Output of a DFT surrogate for real and hypothetical materials:

At the ML-r2SCAN+rVV10 level, H14N4OPb8S (P-1) shows an average electron effective mass of 0.5 m₀.